Q: What does ML-r2SCAN give for Hf3Al11Zn22Fe3 [Pna21, no. 33]?
A: The ρ(300 K) is 51 μΩ cm.

Task: estimate the ML-r2SCAN result for the (20-21) surface of Ta2InP [P63/mmc].
Answer: surface formation energy 1.6 J m-2

Q: What does ML-r2SCAN give for the (10-10) facet of Si6Pt2N [P-3m1, no. 164]?
A: The workfunction is 4.7 eV.

Task: estimate the ML-HSE06 result for LiCdN [F-43m, no. 216].
Answer: estimated bandgap 0.7 eV